Estimates for ideal, clean interfaces

RbAlF4 (001) [P4/mbm] on a Lu2Ti2O7 (100) [Fd-3m] substrate by ML-r2SCAN+rVV10 -> ideal work of separation (W_sep) 0.2 J m-2
VIr3 (100) [Pm-3m] on a Bi2Al4O9 (010) [Pbam] substrate by ML-r2SCAN+rVV10 (remark: this method failed a lab check: work of separation) -> ideal work of separation (W_sep) 1.1 J m-2
Fm-3m BaO(100) on I-42d ZnGeP2(100) by ML-r2SCAN+rVV10 -> ideal work of separation (W_sep) 1.1 J m-2
ScTe (10-10) [P6_3/mmc] on a Co2FeSi (111) [Fm-3m] substrate by ML-r2SCAN+rVV10 -> ideal work of separation (W_sep) 2.1 J m-2
Pnma Ca3SiO(001) on F-43m CdTe(110) by ML-r2SCAN+rVV10 -> ideal work of separation (W_sep) 1.3 J m-2
Th (100) [Fm-3m] on a ThNi2 (0001) [P6/mmm] substrate by ML-r2SCAN+rVV10 -> ideal work of separation (W_sep) 3.9 J m-2
P-3m1 SrZn2P2(0001) on F-43m BeS(111)A by ML-r2SCAN+rVV10 -> ideal work of separation (W_sep) 0.6 J m-2
NbB (001) [Cmcm] on a BAsO4 (100) [I-4] substrate by ML-r2SCAN+rVV10 (remark: this method failed a lab check: work of separation) -> ideal work of separation (W_sep) 2.5 J m-2